- silicon yttrium tantalum oxynitride glass (Si0.58Y0.36Ta0.06O1.168N0.454): ML-r2SCAN (remark: a learned potential made the glass) formation energy -2.67 eV per atom
- amorphous Ge23Ga26Na51: ML-r²SCAN+D3 (remark: a learned potential made the glass) formation energy -0.94 eV per atom
- amorphous Si91Mg9 oxynitride with 17% N: ML-r2SCAN (remark: a learned potential made the glass) formation energy -2.53 eV per atom
- Mg0.29Si0.29Al0.22Sc0.2Ox glass: ML-r2SCAN (remark: a learned potential made the glass) formation energy -3.13 eV per atom
- Se0.31Sb0.3S0.29Ge0.1 glass: ML-r²SCAN+D3 (remark: a learned potential made the glass) formation energy -0.21 eV per atom
- Te0.57Si0.35Ga0.08 glass: ML-r²SCAN+D3 (remark: a learned potential made the glass) formation energy -0.04 eV per atom
- Se0.58S0.18As0.13Te0.11 glass: ML-r²SCAN+D3 (remark: a learned potential made the glass) formation energy 0.04 eV per atom
- amorphous Si55Al45 oxynitride with 38% N: ML-r2SCAN (remark: a learned potential made the glass) formation energy -2.22 eV per atom
- Si0.63Al0.3Na0.07Ox glass: ML-r2SCAN (remark: a learned potential made the glass) formation energy -2.96 eV per atom
- amorphous Ge9Al14Ga4Se73: ML-r²SCAN+D3 (remark: a learned potential made the glass) formation energy -0.33 eV per atom
- amorphous As63Sr37 oxide: ML-r2SCAN (remark: a learned potential made the glass) formation energy -2.34 eV per atom
- Y0.5Mg0.39Si0.11Ox glass: ML-r2SCAN (remark: a learned potential made the glass) formation energy -3.31 eV per atom